Output of a DFT surrogate

AlNb₆Tc₇(101̄1) (R3̄, No. 148) by ML-DFT (r2SCAN) → electron work function 4.04 eV
film of I4/mmm Ca₄Sb₂O(001) on F4̄3m SiC(110) by ML-r2SCAN+rVV10 with HSE06 band edges → hole barrier from the film into the substrate 1.15 eV
Cd2MgBr6 (P-3), (0001) surface by ML-r2SCAN+rVV10 → ionization potential 7.51 eV
As₆ScY₅ (C2/m, No. 12) by ML-DFT (r2SCAN) → predicted bandgap 0.00 eV
WMo4Al (C2/m), Mo and Al on each other's sites, charge: 0 by ML-DFT (r2SCAN) → close anti-site pair energy 0.50 eV
Ca3VO5 (Im-3) by ML-r2SCAN+U → predicted bandgap 1.18 eV
TiMn4Al24 (Amm2) by ML-DFT (r2SCAN) → unscreened plasma frequency 2.02 eV
Ag₅AuZn₆ (Fm3̄m, No. 225) by ML-DFT (r2SCAN) → bulk modulus 113 GPa
film of Cmc2₁ Cs₂Se₃(010) on P6₃/mmc Na₃As(0001), lattice match 2 by ML-r2SCAN+rVV10 with HSE06 band edges → hole barrier from the film into the substrate -1.15 eV
crystalline NbPt/amorphous ZrO₂ interface, with 2 interfacial O atoms per nm² by ML-DFT (r2SCAN) (remark: a learned potential made the glass; this method failed a lab check) → EWF 4.10 eV
glassy Co₈₁Fe₉P₁₀ by ML-DFT (r2SCAN) (remark: a learned potential made the glass; the modulus is about 15% above a fully relaxed glass's) → elastic modulus 157 GPa
Si₀.₆₅Ge₀.₃₅OxNy glass (N/(N+O) = 0.34) by ML-DFT (r2SCAN) (remark: a learned potential made the glass) → static dielectric constant ε0 6.28
AsBiHf₂Rh₂ (Pm, No. 6) by ML-DFT (r2SCAN) (remark: without LO-TO splitting) → top zone-centre optical mode 214 cm^-1
germanium disulfide (P4₂/nmc, No. 137), Si at the S position, in the growth that favours it most by ML-r2SCAN+rVV10 with HSE06 band edges (remark: further charges may be stable) → midgap formation energy 2.26 eV
Ta₀.₈₇W₀.₁₃O₂.₅₆₅ glass by ML-DFT (r2SCAN) (remark: a learned potential made the glass) → static dielectric constant ε0 18.4
Ag₄Bi₄SSe₄Sr₄Te₇ (P1, No. 1) by ML-r2SCAN+rVV10 (remark: without LO-TO splitting) → top zone-centre optical mode 218 cm^-1
Fe₃₆H₆N₅₂Zr₆ glass (density 2.497 g/cm³) by ML-DFT (r2SCAN) (remark: a learned potential made the glass) → static dielectric constant ε0 16.7
In(101)–1L-SnS interface by ML-r2SCAN+rVV10 → unrelaxed separation energy per unit area 0.50 J/m2
Ge2MoSe4O2 (Cc) by ML-DFT (r2SCAN) → bulk modulus 22.3 GPa
GeIn₂NiO₆ (C222₁, No. 20) by ML-r2SCAN+U → bulk modulus 190 GPa
TiSb₂ in contact with InP(110) by ML-r2SCAN with HSE06 band edges (remark: this method failed a lab check) → Ec − EF at the interface 0.30 eV
β-Al₀.₅In₀.₂₅Ga₁.₂₅O₃/β-Al₁.₅In₀.₅O₃ heterostructure (substrate: β-Al₀.₇₅In₀.₅Ga₀.₇₅O₃(001)) by an ML model of a dielectric-dependent hybrid with spin–orbit coupling (remark: this method failed a lab check) → electron barrier from the first layer into the second layer 0.61 eV
C9H13ClN2O2 (P-1) by ML-r2SCAN+rVV10 → formation energy -0.28 eV per atom
Si₀.₅₄C₀.₄₆ glass (density 2.617 g/cm³) by ML-DFT (r2SCAN) (remark: a learned potential made the glass) → static dielectric constant ε0 13.4
potassium fluoride (P4/nmm, No. 129) by ML-r2SCAN+rVV10 → hole eff. mass 4.8 m_0
amorphous Cu58P34Sr8 oxide by ML-r2SCAN+rVV10 (remark: a learned potential made the glass) → formation energy per atom (E_form) -2.02 eV per atom
Al₃Hf₃Rh₂ (P6̄2m, No. 189) by ML-DFT (r2SCAN) → unscreened plasma frequency 3.77 eV
HgTe₂Zn (Ibam, No. 72) by ML-r2SCAN+rVV10 → formation energy -0.27 eV per atom
TaSe₂–1L-WSe₂ interface by ML-r2SCAN+rVV10 → unrelaxed separation energy per unit area 0.32 J/m2
F₄Tl₃ (R3̄m, No. 166) by ML-DFT (r2SCAN) → hole eff. mass 2.66 m_0
amorphous Si65Ti21La9Ba5 oxide by ML-DFT (r2SCAN) (remark: a learned potential made the glass) → static dielectric constant ε0 8.0
Cd₂SeTe (P4̄m2, No. 115), Ho at the Cd position by an ML model of the study of a defect (r2SCAN+rVV10, against HSE06's band edges) (remark: further charges may be stable) → defect formation energy E_f (EF at midgap, most favorable chemical potentials) 0.72 eV